Output of a DFT surrogate for known or invented materials (not first-principles results).

[ML-r2SCAN+rVV10] MgB₉N(101̄1) (R3̄m) covered by TiS₂(0001) (P3̄m1): interface dipole = 1.31 eV
[ML-r2SCAN+rVV10] P-6m2 TaN(10-11) on Cmc21 Bi2SiO5(110): interface dipole = 1.48 eV
[ML-r2SCAN+rVV10] MoS₂(0001) (R3m) covered by TaB(010) (Cmcm): interface dipole = -0.48 eV
[ML-r2SCAN+rVV10] MgAl₂O₄(100) (Fd3̄m) covered by Sb₂Te(0001) (P3̄m1), coincidence cell 3: interface dipole = -0.63 eV
[ML-r2SCAN+rVV10] Cu₂O(111) (Pn3̄m) covered by Tm(0001) (P6₃/mmc): interface dipole = -0.82 eV
[ML-r2SCAN+rVV10] LaAlO₃(0001) (R3̄c) covered by RuSb₂(010) (Pnnm), coincidence cell 3: interface dipole = 0.94 eV
[ML-r2SCAN+rVV10] SnO₂(100) (P4₂/mnm) covered by Pt₃Si(110) (C2/m): interface dipole = -0.99 eV
[ML-r2SCAN+rVV10] Te₄O₉(0001) (R3̄) covered by HfTe₃(001) (P2₁/m), coincidence cell 2: interface dipole = -0.17 eV
[ML-r2SCAN+rVV10] CdSe(101̄0) (P6₃mc) covered by Dy(0001) (P6₃/mmc): interface dipole = -1.05 eV
[ML-r2SCAN+rVV10] Immm V3B4(001) on I4/mmm Ca2ZnN2(001): interface dipole = 2.97 eV
[ML-r2SCAN+rVV10] I4/mcm Fe2B(101) on Pnma PrScO3(100): interface dipole = 0.94 eV
[ML-r2SCAN+rVV10] P21/c SrNb2O6(011) on Fm-3m PbS(100): interface dipole = -0.31 eV
[ML-r2SCAN+rVV10] Fm-3m SnTe(100) on P-3m1 CaZn2P2(0001): interface dipole = -0.30 eV
[ML-r2SCAN+rVV10] InGaP₂(100) (P4̄m2) [zincblende (110)] covered by Si₃Ge(112) (P4̄m2) [diamond structure (110)], coincidence cell 2: interface dipole = 0.25 eV
[ML-r2SCAN+rVV10] Cu₂HgGeS₄(001) (I4̄2m) covered by Pd(100) (Fm3̄m): interface dipole = 0.41 eV
[ML-r2SCAN+rVV10] Al₂AsP(100) (P4̄m2) [zincblende (110)] covered by TiTc(100) (Pm3̄m): interface dipole = -0.48 eV
[ML-r2SCAN+rVV10] MgPSe₃(0001) (R3̄) covered by La₂Zr₂O₇(110) (Fd3̄m): interface dipole = 0.13 eV
[ML-r2SCAN+rVV10] P-3m1 SrMg2N2(10-11) on Cmcm Ca3VN3(100): interface dipole = 0.21 eV
[ML-r2SCAN+rVV10] GeSb₂Te₄(0001) (R3̄m) covered by Bi₂Te₂Se(0001) (R3̄m), coincidence cell 2: interface dipole = 0.05 eV
[ML-r2SCAN+rVV10] Amm2 BaTiO3(100) on P4/nmm SnO(001): interface dipole = 0.67 eV
[ML-r2SCAN+rVV10] LaYO₃(001) (Pnma) covered by C(110) (Fd3̄m): interface dipole = 2.76 eV
[ML-r2SCAN+rVV10] Mg₃Sb₂(101̄1) (P3̄m1) covered by PtGeSe(010) (Pca2₁): interface dipole = 1.52 eV
[ML-r2SCAN+rVV10] LaBO₃(100) (Pnma) covered by HfGeTe₄(010) (Cmc2₁): interface dipole = 0.18 eV
[ML-r2SCAN+rVV10] I4/mmm OsAl2(101) on P63mc CdS(11-20): interface dipole = -0.33 eV
[ML-r2SCAN+rVV10] P4/mmm Ca3BN3(110) on Pnma Sr2Si(100): interface dipole = -0.26 eV
[ML-r2SCAN+rVV10] Si(100) (Fd3̄m) covered by CuInSe₂(110) (I4̄2d), coincidence cell 2: interface dipole = -0.13 eV
[ML-r2SCAN+rVV10] WSe₂(0001) (P6₃/mmc) covered by Li₃PO₄(110) (Pnma): interface dipole = 0.06 eV
[ML-r2SCAN+rVV10] Cmcm VB(111) on Pca21 ZrO2(100): interface dipole = 0.07 eV
[ML-r2SCAN+rVV10] Si₂N₂O(110) (Cmc2₁) covered by Ta₂Se₃(101̄) (P2₁/m): interface dipole = -0.88 eV
[ML-r2SCAN+rVV10] ZnGeN₂(010) (Pna2₁) covered by Mg₂Ge(110) (Fm3̄m): interface dipole = -0.74 eV
[ML-r2SCAN+rVV10] R-3m Sr3P2O8(01-12) on P63mc AlN(10-10), fit 2: interface dipole = -1.46 eV
[ML-r2SCAN+rVV10] Y₂Ge₂O₇(001) (P4₃2₁2) covered by CsF(100) (Fm3̄m): interface dipole = -2.25 eV